formula, space group, system, functional, remark, result
rhombohedral SrMgTe2, R-3m, -, ML-r²SCAN, -, bulk elastic modulus 40.3 GPa
Ca4TiNb3O12, R-3, -, ML-r²SCAN, -, average linear thermal expansivity at T = 300 K 7.9 ppm/°C
"Zn0.4375Cd0.5625Se/GaSb heterojunction, pseudomorphic on Zn0.4375Cd0.5625Se(001)", -, -, ML-HSE06+SOC, this method failed a lab check, conduction-band offset (GaSb minus Zn0.4375Cd0.5625Se) 0.66 eV
rhombohedral ZnIn2SnO6, R3, antimony atom occupying a tin lattice site, "an ML model of the study of a defect (r2SCAN, against HSE06's band edges)", further charges may be stable, defect formation enthalpy at mid-gap EF under the growth conditions most favourable to the defect -1.82 eV